Y2O3(110) [Ia-3]/Na3OCl(110) [Pm-3m] heterojunction; ML-r²SCAN+rVV10 with HSE06 band edges; valence band offset E_v(Y2O3) − E_v(Na3OCl): -0.75 eV
CdS(110) [F-43m]/Ga2O3(0001) [R-3c] heterojunction; ML-r²SCAN+rVV10 with HSE06 band edges; valence band offset E_v(CdS) − E_v(Ga2O3): 1.32 eV
CaTe(100) [Fm-3m]/BN(0001) [P63/mmc] heterojunction; ML-r²SCAN+rVV10 with HSE06 band edges; valence band offset E_v(CaTe) − E_v(BN): 2.29 eV
MoS2(0001) [P63/mmc]/Ag2BaS2(0001) [P-3m1] heterojunction; ML-r²SCAN+rVV10 with HSE06 band edges; valence band offset E_v(MoS2) − E_v(Ag2BaS2): -0.37 eV
F-43m GaAs(111)A on Fm-3m Li2O(111), fit 2; ML-r²SCAN+rVV10 with HSE06 band edges; valence band offset E_v(GaAs) − E_v(Li2O): 3.08 eV
RuAl2(111) [Fddd]/CaMg2Sb2(0001) [P-3m1] heterojunction; ML-r²SCAN+rVV10 with HSE06 band edges; valence band offset E_v(RuAl2) − E_v(CaMg2Sb2): 0.95 eV
BiOBr(001) [P4/nmm]/Rb2PtCl6(111) [Fm-3m] heterojunction; ML-r²SCAN+rVV10 with HSE06 band edges; valence band offset E_v(BiOBr) − E_v(Rb2PtCl6): -0.35 eV
Cu2HgSiTe4(001) [I-42m]/SrTiO3(110) [Pm-3m] heterojunction; ML-r²SCAN+rVV10 with HSE06 band edges; valence band offset E_v(Cu2HgSiTe4) − E_v(SrTiO3): 2.68 eV
AlGaN2(100) [Pmc21] [wurtzite (11-20)]/Sr3Sn2O7(100) [Cmcm] heterojunction; ML-r²SCAN+rVV10 with HSE06 band edges; valence band offset E_v(AlGaN2) − E_v(Sr3Sn2O7): 2.08 eV
Li2O(111) [Fm-3m]/SrCu2O2(100) [I41/amd] heterojunction; ML-r²SCAN+rVV10 with HSE06 band edges; valence band offset E_v(Li2O) − E_v(SrCu2O2): -1.25 eV
OsP2(001) [Pnnm]/BaSnO3(100) [Pm-3m] heterojunction; ML-r²SCAN+rVV10 with HSE06 band edges; valence band offset E_v(OsP2) − E_v(BaSnO3): 2.39 eV
Cu2ZnSnSe4(100) [I-4]/CaF2(110) [Fm-3m] heterojunction; ML-r²SCAN+rVV10 with HSE06 band edges; valence band offset E_v(Cu2ZnSnSe4) − E_v(CaF2): 3.31 eV
R-3m CsICl2(01-12) on P-3m1 Ag2BaS2(0001), fit 2; ML-r²SCAN+rVV10 with HSE06 band edges; valence band offset E_v(CsICl2) − E_v(Ag2BaS2): -1.59 eV
SrF2(111) [Fm-3m]/Sr2Nb2O7(010) [Cmc21] heterojunction; ML-r²SCAN+rVV10 with HSE06 band edges; valence band offset E_v(SrF2) − E_v(Sr2Nb2O7): -1.98 eV
TlBr(110) [Pm-3m]/MgS(100) [Fm-3m] heterojunction; ML-r²SCAN+rVV10 with HSE06 band edges; valence band offset E_v(TlBr) − E_v(MgS): -0.11 eV
GeTe(11-20) [R3m]/SiGe(110) [F-43m] heterojunction; ML-r²SCAN+rVV10 with HSE06 band edges; valence band offset E_v(GeTe) − E_v(SiGe): 0.13 eV
MnF2(110) [P42/mnm]/Au2O3(110) [Fdd2] heterojunction; ML-r²SCAN+rVV10 with HSE06 band edges; valence band offset E_v(MnF2) − E_v(Au2O3): -0.23 eV
I-42m Cu2ZnGeS4(110) on Immm CsO(011); ML-r²SCAN+rVV10 with HSE06 band edges; valence band offset E_v(Cu2ZnGeS4) − E_v(CsO): -0.69 eV
AcOCl(001) [P4/nmm]/Si(100) [Fd-3m] heterojunction, lattice match 2; ML-r²SCAN+rVV10 with HSE06 band edges; valence band offset E_v(AcOCl) − E_v(Si): -3.11 eV
LaOS(110) [Cmce]/Al2O3(01-12) [R-3c] heterojunction; ML-r²SCAN+rVV10 with HSE06 band edges; valence band offset E_v(LaOS) − E_v(Al2O3): 3.67 eV
CdF2(111) [Fm-3m]/ZnAs2(100) [P21/c] heterojunction; ML-r²SCAN+rVV10 with HSE06 band edges; valence band offset E_v(CdF2) − E_v(ZnAs2): -4.79 eV
P21/m TiS3(001) on P63/mmc MoS2(0001); ML-r²SCAN+rVV10 with HSE06 band edges; valence band offset E_v(TiS3) − E_v(MoS2): -0.17 eV
ScAlN2(010) [Pmc21] [wurtzite (10-10)]/AlInP2(112) [P-4m2] [zincblende (110)] heterojunction; ML-r²SCAN+rVV10 with HSE06 band edges; valence band offset E_v(ScAlN2) − E_v(AlInP2): -1.32 eV
SiO2(10-10) [P3221]/MgNb2O6(010) [Pbcn] heterojunction; ML-r²SCAN+rVV10 with HSE06 band edges; valence band offset E_v(SiO2) − E_v(MgNb2O6): -0.14 eV
La2Hf2O7(110) [Fd-3m]/MgO(100) [Fm-3m] heterojunction; ML-r²SCAN+rVV10 with HSE06 band edges; valence band offset E_v(La2Hf2O7) − E_v(MgO): -0.23 eV
BaF2(111) [Fm-3m]/GaN(111)B [F-43m] heterojunction, lattice match 3; ML-r²SCAN+rVV10 with HSE06 band edges; valence band offset E_v(BaF2) − E_v(GaN): -3.98 eV
CaO(100) [Fm-3m]/NaCl(100) [Fm-3m] heterojunction; ML-r²SCAN+rVV10 with HSE06 band edges; valence band offset E_v(CaO) − E_v(NaCl): 1.97 eV
KLaO2(10-14) [R-3m]/LaCuO2(01-12) [R-3m] heterojunction; ML-r²SCAN+rVV10 with HSE06 band edges; valence band offset E_v(KLaO2) − E_v(LaCuO2): -0.59 eV
Sc2Si2O7(110) [C2/m]/Bi2O3(010) [P21/c] heterojunction; ML-r²SCAN+rVV10 with HSE06 band edges; valence band offset E_v(Sc2Si2O7) − E_v(Bi2O3): -1.72 eV
CaF2(110) [Fm-3m]/Sr2Ge(100) [Pnma] heterojunction; ML-r²SCAN+rVV10 with HSE06 band edges; valence band offset E_v(CaF2) − E_v(Sr2Ge): -7.10 eV
KMgH3(110) [Pm-3m]/Ta2O5(110) [C2/c] heterojunction; ML-r²SCAN+rVV10 with HSE06 band edges; valence band offset E_v(KMgH3) − E_v(Ta2O5): 1.67 eV
P63/mmc BN(0001) on P63/mmc YCuO2(11-20); ML-r²SCAN+rVV10 with HSE06 band edges; valence band offset E_v(BN) − E_v(YCuO2): -1.94 eV